Estimated by a model fitted to DFT

ML-estimated r2SCAN+rVV10 predicts that Fd3̄m TiW(100) [bcc (100)] deposited on I4₁/amd GdVO₄(110) (remark: this method failed a lab check: work of separation) has an ideal work of separation of 2.2 J m⁻².